Estimated by a model fitted to DFT

Task: estimate the ML-estimated HSE06 result for a Si atom occupying a Be site beside a F_O substitution in α-BeO.
Answer: pair binding energy for a Fermi level at the conduction band's bottom 0.93 eV

Q: What does estimated HSE06 give for Si on Ga's site next to interstitial Mn in hexagonal GaN?
A: The pair binding energy at total charge +1 is 0.14 eV.

Task: estimate the ML-estimated HSE06 result for a complex of a La_Zr substitution and Re replacing a Hf atom in HfZrO4 (Pc) (an ordered alloy).
Answer: binding energy (positive if they attract) (Fermi level at the host's own trapped hole's level) 0.02 eV

Q: What does estimated HSE06 give for Ga substituting for La in the first coordination shell of substitutional Cl on the O site in rhombohedral LaAlO3?
A: The charge-conserving binding energy for Cl_O(+2) + Ga_La(+2) → Cl_O–Ga_La(+4) is 0.73 eV.

Task: estimate the estimated HSE06 result for a Ca atom occupying an In site paired with an I_P substitution in ZB InP.
Answer: energy lowering upon pairing, Ca_In(-1) + I_P(+2) → Ca_In–I_P(+1) 0.87 eV

Task: estimate the ML-HSE06 result for Ca on Ti's site next to Hf on Ti's site in rutile TiO2 (P42/mnm).
Answer: association energy for Ca_Ti(0) + Hf_Ti(0) → Ca_Ti–Hf_Ti(0) 0.01 eV

Task: estimate the ML-predicted HSE06 result for the nearest-neighbour pair of a single Y atom replacing Ga and an interstitial C atom in zinc-blende GaAs (F-43m).
Answer: binding energy (positive if they attract) (Y_Ga(0) + C_i(+1) → Y_Ga–C_i(+1)) 0.39 eV

Task: estimate the ML-HSE06 result for a K interstitial next to interstitial Mn in baddeleyite (ZrO2).
Answer: binding energy (positive if they attract) (K_i(+1) + Mn_i(0) → K_i–Mn_i(+1)) 0.15 eV

Task: estimate the surrogate HSE06 result for interstitial Cu immediately neighbouring the Cu interstitial in α-Al2O3.
Answer: energy lowering upon pairing, Cu_i(+2) + Cu_i(+3) → Cu_i–Cu_i(+5) -1.57 eV

Q: What does estimated HSE06 give for Be on Y's site next to N on O's site in C-type Y2O3?
A: The neutral complex dissociation energy is 1.82 eV.

Q: What does ML-predicted HSE06 give for substitutional C on the Si sublattice next to Ca replacing a Si atom in low quartz (SiO2)?
A: The binding energy of the pair in charge state -1 is 1.54 eV.

Q: What does ML-predicted HSE06 give for substitutional S on the O site immediately neighbouring the Hf_Zn substitutional defect in B4 ZnO?
A: The fixed-charge binding energy (q = +2) is -0.25 eV.